rhombohedral GeTe (11-20) covered by WN (10-12) by ML-r2SCAN+rVV10 with HSE06 band edges (remark: this method failed a lab check) -> n-type SBH 0.51 eV
Pnnm CuSe2(101) on C2/c ZnSiO3(110), fit 2 by ML-r2SCAN+rVV10 with HSE06 band edges (remark: this method failed a lab check) -> n-type SBH 2.24 eV
R-3m Sb(0001) on P63/mmc InGaO3(0001) by ML-r2SCAN+rVV10 with HSE06 band edges (remark: this method failed a lab check) -> n-type SBH -0.10 eV
cubic GeTe (100) covered by Pd (110) by ML-r2SCAN+rVV10 with HSE06 band edges (remark: this method failed a lab check) -> n-type SBH 0.43 eV